Estimates, from a fitted model

# ML-estimated thermal conductivity [W m⁻¹ K⁻¹]; ML-estimated volume per atom [Å³/atom]; ML-estimated modulus of rigidity [GPa]
Be<sub>0.04</sub>Cd<sub>0.96</sub>Te (F-43m) 2.86 32.8 14.7
GdEr<sub>6</sub>Mg<sub>3</sub>InSe<sub>15</sub> 1.41 26.1 24.7
TmSBr 2.80 28.0 16.7
CIr<sub>2</sub>O<sub>4</sub> 10.3 11.31 56
In2P4S13 (P-1) 1.94 23.7 11.5
As<sub>2</sub>MoTi 10.6 16.48 90
Cu3NbS3.56Se0.44 2.89 20.4 26.3
Ce<sub>4</sub>Br<sub>2</sub>S<sub>3</sub>O<sub>7</sub> 2.47 18.10 34.7
Na<sub>2</sub>RuGe<sub>2</sub>O<sub>7</sub> 2.79 12.67 27.2
Sn<sub>3</sub>NiAs<sub>4</sub> (I-42m) 15.7 21.9 33.6
YPtAs 8.9 19.89 49.9
NdFeSe<sub>3</sub> 1.15 22.1 29.4
Li<sub>0.6</sub>Ag<sub>0.4</sub>InSe<sub>2</sub> 1.14 26.2 14.8
Ca0.854Ba0.15Mg0.982Al0.011Mn0.003C2O6 4.40 10.85 43.8
NbFeW (F-43m) 13.1 14.83 102
Cr2NbSe4 (C2/m) 1.50 19.52 36.3
Er<sub>4</sub>S<sub>3</sub>Br<sub>6</sub> 1.62 29.7 13.6
AgSbO2 1.34 16.15 17.5
BeSnAs2 11.1 21.8 43.4
ordered Cs<sub>0.5</sub>Rb<sub>1.5</sub>Se 1.03 42.9 6.1
Rb<sub>3</sub>AsS<sub>4</sub> 0.93 31.2 6.4
Al4SbAs3 (P-43m) 21.6 24.1 39.3
Al<sub>2</sub>Fe 9.2 13.07 89
NbCl<sub>4.98</sub>O<sub>0.02</sub> (P2<sub>1</sub>/c) 1.08 27.0 7.0